Please note that all values here are machine-learned estimates of the indicated method's results, not actual calculations or measurements. Some random noise has been added.

The separation energy per unit area (after relaxation, impurity kept on the side that minimizes the energy) for the interface between Mo(110) and NbB(010) (CrB structure) containing C at an areal density of 13.2 nm^-2 (remark: this method has passed no lab check, and failed one on pairs that react), according to surrogate r2SCAN+rVV10, is 4.15 J/m2.
System: an interstitial F atom in the first coordination shell of one Cu atom in place of a host Ge atom in SiGe; functional: surrogate HSE06; binding energy (separated minus paired, all defects neutral): 1.16 eV.
Q: What is the surrogate HSE06 complex binding energy (sum of the two neutral formation energies minus that of the neutral pair) for the nearest-neighbour pair of the N-on-Si substitution and C occupying one Si site in silicon? A: 0.98 eV.
For the defect-defect binding energy for the 1NN complex of N on the Ge sublattice with Au at a site normally held by Ge in SiGe, ordered as zinc blende (the real alloy is random) (remark: all defects neutral), the surrogate HSE06 value is 1.0 eV.
As for the interface between Cd(0001) and V-ended aluminium diboride-type VB2(0001) containing 7.4 atoms of Cl per square nanometre (remark: this method has passed no lab check, and failed one on pairs that react), the relaxed work of separation (impurity left on the energetically preferred surface) with surrogate r2SCAN+rVV10 comes out at about 0.5 J/m².
Result for the Sb(0001)/ZrO2-ended cubic perovskite-type BaZrO3(001) junction incorporating 6.5e14 Cl atoms per square centimetre (remark: this method failed a lab check: a work of adhesion's change between two substrates), surrogate r2SCAN+rVV10 level, relaxed work of separation: 0.6 J/m2.
The short answer is that the surrogate r2SCAN dopant segregation energy (best interface site relative to the semiconductor interior, negative if the interface is preferred) for substitutional C on the Si site located at the SiGe(110)/Fe3Si boundary (remark: an idealized interface) is -0.6 eV.
The value we adopt for the surrogate HSE06 neutral-pair binding energy (positive when the pair is more stable than its separate neutral parts) of an interstitial Zr atom in the first coordination shell of an extra O atom between lattice sites in Ge is 0.65 eV.
Going by surrogate HSE06, the neutral complex binding energy for a complex of vanadium on the Al sublattice and Ge on the Al sublattice at nearest-neighbour separation in θ-Al2O3 should be 0.9 eV.
Next is the Au(001)/CrB-type TaB(101) stack with S at 11.4 atoms per nm² between the layers (remark: not checked against measurements), where surrogate r2SCAN puts the relaxed adhesion energy (work per area to split the interface, minimized over which surface keeps the impurity) at 0.0 J/m².
The bulk-to-interface segregation energy for the Ni2B/Si(111) heterointerface hosting the F interstitial (remark: an idealized interface), according to surrogate r2SCAN, is -1.04 eV.
The surrogate r2SCAN+rVV10 result for the relaxed work of adhesion of the Cu(001)/Mo2N(001) (anti-anatase structure) junction incorporating F at an areal density of 8.9 nm^-2 (remark: this method has passed no lab check, and failed one on pairs that react) is about 1.3 J/m2.
